TmTaO$_{4}$ (room temperature) — ML-estimated melting point: 2121 K
The ML-estimated fundamental band gap shown by Ga$_{0.5}$Sb$_{1.5}$Se$_{0.3}$ is 0.68 eV.
Worth remembering: Cd0.3Hg0.7S has an ML-estimated forbidden gap of 0.98 electronvolts.
Short answer: ML-estimated band gap of BaGa$_{1.98}$In$_{0.02}$Te$_{4}$ is 1.29 electron volts.
SmFe0.25Co0.75O2.982 sample notes — ML-estimated formation enthalpy should be -2.58 eV/at..
Summary
ErBiMo$_{2}$O$_{9}$
ML-estimated band gap: 2.86 electron-volts
Slide 4: Ta$_{0.81}$Co$_{0.96}$Rh$_{0.04}$Sb at a glance
ML-estimated θ_D: 278 K
Hint: NdH2SeO5F has an ML-estimated band gap of 5.37 eV.
The ML-estimated band gap of SrGa$_{2}$Hg$_{4}$S$_{8}$ (F-43m) is on the order of 2.24 electron-volts.
Exercise 4. Use the fact that the ML-estimated high-frequency dielectric constant of Ce$_{4}$Os$_{6}$Se$_{19}$ is 13.